According to ML-r²SCAN, Lu6WO12 (space group R-3) has a lattice contribution to the thermal conductivity at 300 K (directional average, single isotope per element, r2SCAN + BTE) of 4 W/(m K).
According to ML-r²SCAN, YV3O2(SeO3)2I (space group Pmmn) (absolute temperature 300 K) has an isotopically pure lattice thermal conductivity of 3 W/(m K).
According to ML-r2SCAN+rVV10, Ag2ZnSiSeS3 (space group Cm) has a lattice contribution to the thermal conductivity at 300 K (directional average, single isotope per element, r2SCAN + BTE) of 0.9 W/(m K).
According to ML-r²SCAN, Ta2FePdGa2 (space group I-42d) (at 300 K) has an isotopically pure lattice thermal conductivity of 12 W/(m K).
According to ML-r2SCAN+rVV10, RbZnIn2P3 (space group Ama2) (absolute temperature 300 K) has an isotopically pure lattice thermal conductivity of 1.9 W/(m K).
According to ML-r²SCAN, Nb4AlTe10Mo2Au (space group P3) has a lattice contribution to the thermal conductivity at 300 K (directional average, single isotope per element, r2SCAN + BTE) of 4 W/(m K).
According to ML-r²SCAN, SrTiMoO6 (space group I4/m) (at 300 K) has an isotopically pure lattice thermal conductivity of 2.3 W/(m K).
According to ML-r²SCAN, Ag2MgGeO4 (space group P2/m) has a lattice contribution to the thermal conductivity at 300 K (directional average, single isotope per element, r2SCAN + BTE) of 18 W/(m K).
At the ML-r2SCAN+rVV10 level, Ca2MgAs2 (space group Cmc2_1) (absolute temperature 300 K) shows an isotopically pure lattice thermal conductivity of 3.2 W/(m K).
According to ML-r²SCAN, BeGeAs2 (space group Pmc2_1) (temperature: 300) has a lattice contribution to the thermal conductivity at 300 K (directional average, single isotope per element, r2SCAN + BTE) of 59 W/(m K).
According to ML-r2SCAN+rVV10, B2As2PS2 (space group P2_1/c) (temperature: 300) has a lattice contribution to the thermal conductivity at 300 K (directional average, single isotope per element, r2SCAN + BTE) of 24 W/(m K).
At the ML-r2SCAN+U level, CuMoO4 (copper molybdate) (space group Cm) (absolute temperature 300 K) shows an isotopically pure lattice thermal conductivity of 3 W/(m K).
At the ML-r2SCAN+rVV10 level, UBi2O6 (space group C2/c) (at 300 K) shows an isotopically pure lattice thermal conductivity of 2.2 W/(m K).
At the ML-r²SCAN level, Cu2MnGeSe4 (space group I-42m) (at 300 K) shows an isotopically pure lattice thermal conductivity of 5 W/(m K).
At the ML-r²SCAN level, LaBi6SbS12 (space group P2_1/m) (absolute temperature 300 K) shows an isotopically pure lattice thermal conductivity of 0.9 W/(m K).
At the ML-r2SCAN+rVV10 level, ordered Fr2Sr0.5Ca0.5CdAt6 (space group P-1) shows a lattice contribution to the thermal conductivity at 300 K (directional average, single isotope per element, r2SCAN + BTE) of 0.24 W/(m K).
According to ML-r2SCAN+rVV10, Mg2ZnAs2 (space group Pbca) has a lattice contribution to the thermal conductivity at 300 K (directional average, single isotope per element, r2SCAN + BTE) of 1.6 W/(m K).
According to ML-r2SCAN+rVV10, K5BS4 (space group Pbca) (temperature: 300) has a lattice contribution to the thermal conductivity at 300 K (directional average, single isotope per element, r2SCAN + BTE) of 0.5 W/(m K).
At the ML-r2SCAN+rVV10 level, CsK2Au3P2 (space group R-3m) shows a lattice contribution to the thermal conductivity at 300 K (directional average, single isotope per element, r2SCAN + BTE) of 0.8 W/(m K).
According to ML-r2SCAN+rVV10, ordered In1.75Ga0.25AsO5 (space group P-1) has a lattice contribution to the thermal conductivity at 300 K (directional average, single isotope per element, r2SCAN + BTE) of 2.6 W/(m K).
At the ML-r²SCAN level, Y2MnSnO6 (space group R3) (absolute temperature 300 K) shows an isotopically pure lattice thermal conductivity of 7 W/(m K).
At the ML-r2SCAN+rVV10 level, Bi2MgF12 (space group P-1) (at 300 K) shows an isotopically pure lattice thermal conductivity of 1.6 W/(m K).
According to ML-r²SCAN, Ba2TiO3F2 (space group C2/c) (absolute temperature 300 K) has an isotopically pure lattice thermal conductivity of 1.8 W/(m K).
At the ML-r²SCAN level, Zn3Cd3PdCl14 (space group P21/c) (temperature: 300) shows a lattice contribution to the thermal conductivity at 300 K (directional average, single isotope per element, r2SCAN + BTE) of 0.5 W/(m K).
At the ML-r²SCAN level, Sr2YZn4Pb3F21 (space group I-4) (absolute temperature 300 K) shows an isotopically pure lattice thermal conductivity of 0.9 W/(m K).
According to ML-r²SCAN, Ba4SrZnGe3P8 (space group Cmc2_1) (temperature: 300) has a lattice contribution to the thermal conductivity at 300 K (directional average, single isotope per element, r2SCAN + BTE) of 1.4 W/(m K).
At the ML-r²SCAN level, Pr8Y8MnGa15O48 (space group Pm) (absolute temperature 300 K) shows an isotopically pure lattice thermal conductivity of 4 W/(m K).
According to ML-r2SCAN+rVV10, NaSbBr4 (space group P2/c) (temperature: 300) has a lattice contribution to the thermal conductivity at 300 K (directional average, single isotope per element, r2SCAN + BTE) of 0.5 W/(m K).
At the ML-r²SCAN level, Li3SrAlO4 (space group P-1) (at 300 K) shows an isotopically pure lattice thermal conductivity of 3 W/(m K).
According to ML-r2SCAN+rVV10, Ca2Mg2HgCl8 (space group Pmmn) (absolute temperature 300 K) has an isotopically pure lattice thermal conductivity of 0.8 W/(m K).
At the ML-r2SCAN+rVV10 level, Ga2AsTe (space group P2/m) shows a lattice contribution to the thermal conductivity at 300 K (directional average, single isotope per element, r2SCAN + BTE) of 9 W/(m K).
According to ML-r2SCAN+rVV10, Ge2Te3 (space group R-3) has a lattice contribution to the thermal conductivity at 300 K (directional average, single isotope per element, r2SCAN + BTE) of 0.6 W/(m K).